Estimated by a model fitted to DFT

wurtzite GaN, one N atom in an interstitial position in the first coordination shell of Cd substituting for Ga; ML-HSE06; fixed-charge binding energy (q = +2) 1.79 eV
monoclinic HfO2, Si_O-Cu_i complex; ML-HSE06; charge-conserving binding energy for Si_O(-1) + Cu_i(+1) → Si_O–Cu_i(0) 1.44 eV